formula & symmetry & method & bulk modulus [GPa] \\
\hline
IrAuSn & Pmmm & ML-r2SCAN+rVV10 & 164 \\
Ag1 Mg6 Ti1 & No. 166 & ML-r2SCAN & 50.6 \\
Ba6 F6 O6 W1 & No. 55 & ML-r2SCAN+rVV10 & 73 \\
Al5 Cu1 Pd6 & No. 65 & ML-r2SCAN & 173 \\
Ag3 Cu2 Pd5 Zn4 & No. 146 & ML-r2SCAN & 139 \\
SrMgZnP2 & P3m1 & ML-r2SCAN+rVV10 & 64 \\
Pd4PtBi2 & C2/m & ML-PBEsol & 141 \\
Ag1 Co1 P1 Sr1 & No. 129 & ML-r2SCAN & 64 \\